Surrogate-model predictions

Q: What does ML-estimated r2SCAN+rVV10 give for Be(0001) on PbO(001) (litharge structure) (remark: this method failed a lab check: a work of adhesion's change between two substrates)?
A: The work of interfacial separation per unit area is 0.41 J/m^2.

Task: estimate the ML-estimated r2SCAN+rVV10 result for WSe2(0001) [P6_3/mmc]/CsPbBr3(010) [Pnma].
Answer: interface separation energy 0.28 J/m^2